Estimates, from a fitted model

Columns: ML-estimated fundamental gap [eV]; ML-estimated formation energy [eV/at.]
LiAl0.06Ga0.94O2: 5.6 -2.39
CuGa0.3Cr0.7O2: 2.9 -1.70
MgN0.01O0.99: 7.5 -3.11
Na3Sm2Se4 (Pnma): 2.2 -1.75
KYb0.94Sm0.06Se2: 1.9 -1.85
Tl2ScGaS4: 2.1 -1.13
Nd4AlSbS9: 2.2 -1.84
NaFe(IO3)4: 2.5 -0.71
AlVSe2O8: 2.8 -1.83
Cs2LiBiBr4.42I1.58: 2.4 -1.39
K2Cu2Te4Ge: 1.0 -0.52
CsPrZnSe3: 2.5 -1.63
BaHoAgTe3: 1.4 -1.39
Ba2Sn0.99Nb0.01O4: 3.9 -2.73
K4In2Si4Hg6S19: 2.8 -0.80
Ge3P3Ir: 1.3 -0.44
Mo0.5Cr0.5O3: 1.8 -1.71
TbCO3: 5.3 -2.79
Cs4Sn(PbF4)3: 4.1 -2.62
GePFe: 0.33 -0.34
BaY0.92La0.08AgTe3: 1.5 -1.42
Si2BeS5: 4.3 -0.93
Cs6Sc4Bi3Te3Cl21: 2.0 -1.87
LaCd3As0.03P2.97: 0.73 -0.63